Every entry in this file is a machine-learned estimate of what the listed functional would return, not a calculated or measured result. Some random noise has been added.

As for the TiN(001)/Si2N2O(110) interface with Cl at a coverage of 0.21 ML (remark: this method failed its lab check), the work of separation (relaxed separated slabs minus the joined interface, per unit area, with the impurity on its preferred side) with surrogate r2SCAN+rVV10 comes out at 0.8 J/m^2.
Applied to a zinc-for-zirconium substitution paired with a nitrogen-for-oxygen substitution in zircon-type ZrSiO4, surrogate HSE06 gives the pairing energy (> 0 is attractive) for neutral pair from neutral constituents as 1.5 eV.
The relaxed work of separation (impurity left on the energetically preferred surface) for Cu(001) in contact with TiN(001) across an interface containing 5.0 Cl atoms per square nanometre (remark: not checked against measurements), according to surrogate r2SCAN, is 0.4 J/m^2.
Density functional theory with surrogate HSE06 puts the E_bind (neutral pair from neutral constituents, isolated defects minus complex) for a defect pair of a Li substitutional on Zn and Sc in an interstitial position (Li_Zn–Sc_i) in cubic ZnS at 4.2 eV.
Estimated binding energy (positive if they attract) (between neutral defects) for an Al–Zr defect pair (AlSi–ZrSi) in diamond cubic Si (Fd-3m) (surrogate HSE06): about 0.32 eV.
For the O_i–Pt_Si complex in β-N4Si3, surrogate HSE06 gives the association energy for neutral pair from neutral constituents (energy released on pairing) as 1.79 eV.
Result for Fe on Cu's site next to interstitial Hf in Cu2O (Pn-3m), surrogate HSE06 level, binding energy for neutral defects (isolated defects minus complex): 1.4 eV.
We consider the PdGe/Si(111) heterointerface hosting an interstitial Mn atom (remark: an idealized interface), for which the surrogate r2SCAN interfacial dopant segregation energy is -1.80 eV.
The surrogate HSE06 functional places the Eb (neutral defects, energy released on pairing) for a Ti_{i}-Sb_{F} pair in fluorite CaF2 at 4.8 eV.
The predicted binding energy E_b for neutral pair from neutral constituents (energy cost of separating the pair) for the germanium-fluorine pair (Ge_{La}–F_{O}) in rhombohedral LaAlO3, using surrogate HSE06, is 1.6 eV.
The predicted binding energy E$_{b}$ (neutral pair from neutral constituents, energy cost of separating the pair) for a Br–F defect pair (Br$_{Si}$–F$_{i}$) in zinc-blende Si$_{0.5}$Ge$_{0.5}$ (F-43m, No. 216, ordered alloy), using surrogate HSE06, is about 1.8 eV.
The surrogate HSE06 functional places the complex binding energy for neutral pair from neutral constituents (positive if bound) for the lithium–lithium complex (Li_Ge–Li_i) in Ge at about 1.1 eV.
